Formula; Symmetry; Method; Electronic permittivity
ZnFeO(PO4); Cc; ML-r²SCAN+U and HSE06; 3.6